## SnO$_2$/In$_2$O$_3$-doped ZnO glass (7.5 mol% SnO$_2$ and 7 mol% In$_2$O$_3$)
ML-r2SCAN results
remark: a learned potential made the glass
static relative permittivity ε$_r$: 13.4

## amorphous As oxynitride with 19% N
ML-r2SCAN results
remark: a learned potential made the glass
static relative permittivity ε$_r$: 10.4

## Ge$_{43}$Lu$_{32}$Se$_{25}$ glass
ML-r2SCAN results
remark: a learned potential made the glass
static relative permittivity ε$_r$: 19.3

## S$_{57}$Ga$_{22}$As$_{21}$ glass
ML-r2SCAN results
remark: a learned potential made the glass
static relative permittivity ε$_r$: 10.6

## HfO$_2$-ZrO$_2$-Al$_2$O$_3$-Ta$_2$O$_5$ glass (molar ratio 60.2:26.1:6.8:6.8)
ML-r2SCAN results
remark: a learned potential made the glass
static relative permittivity ε$_r$: 19.2

## GeO$_2$-Al$_2$O$_3$ glass (molar ratio 85.7:14.3)
ML-r2SCAN results
remark: a learned potential made the glass
static relative permittivity ε$_r$: 6.52

## Si$_{0.55}$Ge$_{0.31}$La$_{0.14}$O$_{1.55}$N$_{0.25}$ glass
ML-r2SCAN results
remark: a learned potential made the glass
static relative permittivity ε$_r$: 7.9

## Hf$_{0.5}$Al$_{0.38}$La$_{0.12}$O$_{1.52}$N$_{0.15}$ glass
ML-r2SCAN results
remark: a learned potential made the glass
static relative permittivity ε$_r$: 16.8

## S$_{82}$Ge$_{15}$Se$_3$ glass
ML-r2SCAN results
remark: a learned potential made the glass
static relative permittivity ε$_r$: 5.12

## Se$_{49}$Sb$_{26}$As$_{13}$Si$_{12}$ glass
ML-r2SCAN results
remark: a learned potential made the glass
static relative permittivity ε$_r$: 15.0

## La$_2$O$_3$-HfO$_2$-GeO$_2$ glass (molar ratio 37.9:41.4:20.7)
ML-r2SCAN results
remark: a learned potential made the glass
static relative permittivity ε$_r$: 20.7

## S$_{52}$In$_{23}$Ge$_{15}$Te$_{10}$ glass
ML-r2SCAN results
remark: a learned potential made the glass
static relative permittivity ε$_r$: 15.3

## Se$_{47}$Ta$_{34}$Ge$_{19}$ glass
ML-r2SCAN results
remark: a learned potential made the glass
static relative permittivity ε$_r$: 17.3

## As$_{35}$Se$_{29}$Te$_{25}$W$_{11}$ glass
ML-r2SCAN results
remark: a learned potential made the glass
static relative permittivity ε$_r$: 16.1

## amorphous B61Mg21Si18 oxide
ML-r2SCAN results
remark: a learned potential made the glass
static relative permittivity ε$_r$: 4.81

## ZrO$_2$-SiO$_2$-TiO$_2$ glass (molar ratio 44:32:24)
ML-r2SCAN results
remark: a learned potential made the glass
static relative permittivity ε$_r$: 14.9